Al2Ga3Ni10Sb5Ti10 [No. 122]; ML-r2SCAN meta-GGA; vibrational free energy F_vib at T = 200 K 23.8 meV per atom
Ca2MgU3Mo3O18 [P-1]; ML-r2SCAN+U; vibrational free energy F_vib at T = 200 K 51.8 meV per atom
S3Sn4Te [No. 6]; ML-r2SCAN+rVV10; vibrational free energy F_vib at T = 200 K -9.9 meV per atom
V-Ag-Pd compound V5Ag16Pd24 [No. 174]; ML-r2SCAN meta-GGA; vibrational free energy F_vib at T = 200 K -5.3 meV per atom
GaSbO3 [R-3]; ML-r2SCAN+U; vibrational free energy F_vib at T = 200 K 55.2 meV per atom
Zr-Ni-Zn compound ZrNiZn [No. 62]; ML-r2SCAN meta-GGA; vibrational free energy F_vib at T = 200 K 5.4 meV per atom
silver cadmium tin selenide (Ag2CdSnSe4) [No. 12]; ML-r2SCAN meta-GGA; vibrational free energy F_vib at T = 200 K -20.2 meV per atom
titanium carbide (TiC) [No. 160]; ML-r2SCAN meta-GGA; vibrational free energy F_vib at T = 200 K 79.9 meV per atom
AlHSiSr [No. 156]; ML-r2SCAN meta-GGA; vibrational free energy F_vib at T = 200 K 62.9 meV per atom
AsCu2FeO6 [No. 62]; ML-r2SCAN meta-GGA; vibrational free energy F_vib at T = 200 K 58.1 meV per atom
K-Li-Ti-Rh compound K2LiTiRh2 [No. 72]; ML-r2SCAN+rVV10; vibrational free energy F_vib at T = 200 K 2.2 meV per atom
silver indium telluride (AgIn2Te4) [No. 111]; ML-r2SCAN meta-GGA; vibrational free energy F_vib at T = 200 K -25.7 meV per atom
Cu-Al-Cr-Sn compound CuAlCr4Sn8 [No. 216]; ML-r2SCAN meta-GGA; vibrational free energy F_vib at T = 200 K -2.9 meV per atom
Cl3CsO12Rb2 [No. 129]; ML-r2SCAN+U; vibrational free energy F_vib at T = 200 K 58.9 meV per atom
Mn-Co-Cu-Mo compound Mn4Co2CuMo [No. 216]; ML-r2SCAN meta-GGA; vibrational free energy F_vib at T = 200 K 18.5 meV per atom
Ag2In2S3Te [No. 5]; ML-r2SCAN meta-GGA; vibrational free energy F_vib at T = 200 K -7.2 meV per atom